formula, symmetry, theory, result
GaZr4C2 (130), Cmcm, an ML model of the study of adsorption in HSE06 (starting from r²SCAN's structures), fluorine adsorption energy calculated with the HSE06 hybrid functional -2.76 eV
Zr24Na11N36 (21-31), P-31m, "ML-BEEF-vdW, on RPBE's structures", COOH adsorption energy (BEEF-vdW) -1.56 eV